A fitted model's guesses for real and hypothetical materials (not simulated directly).

When Mg16NiO48Ti15 (R3) is calculated with ML-HSE06, the predicted band gap is 3.44 eV.
We ran ML-HSE06 on Cd4Ga3Si2Te14Zn3 (Pnma) and found that its predicted band gap is 0.55 eV.
When InO14P2Sb3 (P1) is calculated with ML-HSE06, the predicted band gap is 3.74 eV.
We ran ML-HSE06 on Mg2N7Ti5 (C2/m) and found that its predicted band gap is 0.00 eV.